Estimates from a network trained on simulations (not simulated directly)

ML-r2SCAN+rVV10 predicts that a bilayer of Bi<sub>2</sub>Te<sub>3</sub> (remark: this method failed a lab check) has a reversible work of separation per unit interface area of 0.30 J/m^2.

ML-r2SCAN+rVV10 predicts that a bilayer of SbS<sub>2</sub> (remark: this method failed a lab check) has a reversible work of separation per unit interface area of 0.32 J/m^2.

ML-r2SCAN+rVV10 predicts that a bilayer of Sb<sub>2</sub>Se<sub>2</sub>S (remark: this method failed a lab check) has a reversible work of separation per unit interface area of 0.30 J/m^2.

ML-r2SCAN+rVV10 gives a bilayer of GeI<sub>2</sub> (remark: this method failed a lab check) a reversible work of separation per unit interface area of 0.20 J/m^2.

ML-r2SCAN+rVV10 gives a bilayer of Hf<sub>2</sub>S<sub>5</sub> (remark: this method failed a lab check) a reversible work of separation per unit interface area of 0.32 J/m^2.

ML-r2SCAN+rVV10 gives bilayer NiS2 (remark: this method failed a lab check) a reversible work of separation per unit interface area of 0.45 J/m^2.

ML-r2SCAN+rVV10 predicts that a bilayer of LuOBr (remark: this method failed a lab check) has a reversible work of separation per unit interface area of 0.27 J/m^2.

ML-r2SCAN+rVV10 gives a bilayer of WS<sub>2</sub> (remark: this method failed a lab check) a reversible work of separation per unit interface area of 0.34 J/m^2.

ML-r2SCAN+rVV10 gives bilayer TiCl2 (remark: this method failed a lab check) a reversible work of separation per unit interface area of 0.20 J/m^2.

ML-r2SCAN+rVV10 gives bilayer GeAsS (remark: this method failed a lab check) a reversible work of separation per unit interface area of 0.26 J/m^2.

ML-r2SCAN+rVV10 predicts that a bilayer of Mg<sub>2</sub>Cr<sub>2</sub>Te<sub>5</sub> (remark: this method failed a lab check) has a reversible work of separation per unit interface area of 0.30 J/m^2.

ML-r2SCAN+rVV10 gives a bilayer of YI<sub>3</sub> (remark: this method failed a lab check) a reversible work of separation per unit interface area of 0.17 J/m^2.

ML-r2SCAN+rVV10 predicts that a bilayer of SrCl<sub>2</sub>O<sub>4</sub> (remark: this method failed a lab check) has a reversible work of separation per unit interface area of 0.32 J/m^2.

ML-r2SCAN+rVV10 predicts that a bilayer of NbMo<sub>2</sub>Te<sub>3</sub> (remark: this method failed a lab check) has a reversible work of separation per unit interface area of 0.36 J/m^2.

ML-r2SCAN+rVV10 gives bilayer CoFeTe3 (remark: this method failed a lab check) a reversible work of separation per unit interface area of 0.43 J/m^2.